{"compound": "film of TiS₂(0001) on NiSe(100) (Fm3̄m)", "method": "ML-r²SCAN+rVV10 with HSE06 band edges", "valence band offset Ev(film) − Ev(substrate) [eV]": 0.13}
{"compound": "amorphous Mg₃₈.₁Sc₁₀.₇O₄₅N₆.₁", "method": "ML-DFT-r2SCAN", "remark": "a learned potential made the glass", "form. energy [eV atom⁻¹]": -2.64}